Learned estimates of DFT results for known or invented materials (not calculations).

With ML-r2SCAN meta-GGA, we obtain for Ti₄La₂O₁₁ (Cm, no. 8) a CBM effective mass of 3.4 m0.

With ML-r2SCAN meta-GGA, we obtain for BaCo4Sb2O12 (I4/m) a CBM effective mass of 3.1 m0.

With ML-r2SCAN+rVV10, we obtain for IrSbOS3 (C2/m) a CBM effective mass of 0.64 m0.

With ML-r2SCAN+rVV10, we obtain for C₈HN₄O₂Rb (P2₁/c, no. 14) a CBM effective mass of 5.4 m0.

With ML-r2SCAN meta-GGA, we obtain for NaH (Fm-3m) a CBM effective mass of 0.46 m0.

Calculations on Sc3WN5 (C2/c) with ML-r2SCAN meta-GGA yield a CBM effective mass of 0.87 m0.

With ML-r2SCAN+rVV10, we obtain for Hg₂AsBrCl (C2/m, no. 12) a CBM effective mass of 0.30 m0.

With ML-r2SCAN+rVV10, we obtain for C12H12Bi2 (P-1) a CBM effective mass of 1.10 m0.

Calculations on In₃GdO₆ (Pc, no. 7) with ML-r2SCAN meta-GGA yield a CBM effective mass of 0.28 m0.

With ML-r2SCAN+rVV10, we obtain for BiTlSeS (R3m, no. 160) a CBM effective mass of 0.181 m0.

With ML-r2SCAN+rVV10, we obtain for Ba(NH3)2Se2 (P-1) a CBM effective mass of 0.49 m0.

With ML-r2SCAN+rVV10, we obtain for HgTlLiS₂ (C2/m, no. 12) a CBM effective mass of 0.36 m0.

Calculations on C₁₇H₁₂MnNO₄ (P1̄, no. 2) with ML-r2SCAN+rVV10 yield a CBM effective mass of 9.5 m0.

With ML-r2SCAN+rVV10, we obtain for C₂H₈Li₂N₈O₈ (C2/c, no. 15) a CBM effective mass of 10.7 m0.

Calculations on CsC₄O₃N₂H₄I (P1̄, no. 2) with ML-r2SCAN meta-GGA yield a CBM effective mass of 8.0 m0.

Calculations on AgRb₃Se₂ (R3̄c, no. 167) with ML-r2SCAN+rVV10 yield a CBM effective mass of 0.38 m0.